Predictions of a model fitted to DFT for real and hypothetical materials (not first-principles results).

[ML-DFT (r2SCAN)] amorphous Sb28Si13Ag7Se52 (remark: a learned potential made the glass): low-frequency dielectric constant = 17
[ML-DFT (r2SCAN)] Er₃₄Si₁₉H₄₇ glass (at.%, mass density 1.887 g cm⁻³) (remark: a learned potential made the glass): low-frequency dielectric constant = 14
[ML-DFT (r2SCAN)] Al₀.₆₃Hf₀.₂₅Si₀.₁₂O₁.₅₆N₀.₀₈ glass (remark: a learned potential made the glass): low-frequency dielectric constant = 11
[ML-DFT (r2SCAN)] (TiO₂)₀.₆₄₅(Nb₂O₅)₀.₁₄₈(Bi₂O₃)₀.₁₄₂(SiO₂)₀.₀₆₅ glass (remark: a learned potential made the glass): low-frequency dielectric constant = 28